Note: every value here is a machine-learned estimate of the named method's result; none was calculated or measured. Some random noise has been added.

The value we adopt for the surrogate HSE06 binding energy (positive if they attract) (between neutral defects) of a B_Ge-Sb_Ge pair in zinc-blende SiGe (F-43m, #216, chemically ordered alloy) is 1.1 eV.
The bulk-to-interface segregation energy that surrogate r²SCAN assigns to a substitutional P atom at the interface between La₃Sn₇ and Ge(001) (remark: an idealized interface) is -1.56 eV.
The surrogate r²SCAN functional places the interfacial segregation energy for the C_i defect at the boundary between SiGe(001) and a film of NiSi₂ (remark: an idealized interface) at -1.3 eV.
For a system consisting of Fe at the Si position complexed with a Zr interstitial in zinc blende Si$_{0.5}$Ge$_{0.5}$ (ordered mixed crystal), the surrogate HSE06 binding energy of the complex (positive = bound) for neutral pair from neutral constituents is 2.2 eV.
Within the surrogate HSE06 approximation, the binding energy (positive if they attract) (between neutral defects) for a defect pair of a Se-for-N substitution and an As-for-Ga substitution (SeN–AsGa) in alpha-gallium nitride takes the value -0.1 eV.
Evaluating the E<sub>b</sub> (neutral defects, positive means attraction) for a Ge–Au defect pair (Ge<sub>Al</sub>–Au<sub>i</sub>) in zinc blende aluminum arsenide (F-43m, cubic) with surrogate HSE06 gives about 0.91 eV.
In surrogate HSE06, the pairing energy for neutral defects (isolated defects minus complex) associated with Br on Ge's site next to Zr on Ge's site in diamond-cubic Ge (Fd-3m) is about 2.69 eV.
The table lists the surrogate HSE06 binding energy of the complex for neutral pair from neutral constituents (isolated defects minus complex) for the Mn–N complex (Mn_i–N_Ge) in α-germanium as 3.20 eV.
Here the pair binding energy (positive means attraction) for neutral defects for C on O's site next to Y on Zn's site in wurtzite ZnO (P63mc) is given by surrogate HSE06 as about 1.1 eV.
The table lists the surrogate HSE06 total binding energy (fully separated minus clustered, neutral charge states throughout) for a dopant-vacancy complex of composition ZnGaV in Ge (germanium) as 1.67 eV.
